Machine-learning estimates.

With ML-r2SCAN meta-GGA, we obtain for the (301) surface of Hf2Zr3Sn4 (space group Pnma) a work function of 4.1 eV. Calculations on the (100) ZnAuCu$_{4}$ surface (space group P2$_{1}$/m) with ML-r2SCAN meta-GGA yield a work function of 4.6 eV. With ML-r2SCAN meta-GGA, we obtain for the (010) YAlHfN surface (space group Cmcm) a work function of 4.1 eV. Calculations on the (01-14) surface of Rh3ZnGa2 (space group P-3m1) with ML-r2SCAN meta-GGA yield a work function of 4.8 eV. With ML-r2SCAN meta-GGA, we obtain for the (130) surface of YAlPd33S12 (space group I4) a work function of 4.9 eV. Calculations on the (110) InIr$_{2}$Mn$_{2}$ surface (space group I4/mmm) with ML-r2SCAN meta-GGA yield a work function of 4.6 eV. Calculations on the (100) IrZr$_{4}$Si surface (space group P4/mcc) with ML-r2SCAN meta-GGA yield a work function of 3.8 eV. With ML-r2SCAN meta-GGA, we obtain for the (201) surface of NdRuSbO (space group P4/mmm) a work function of 3.7 eV.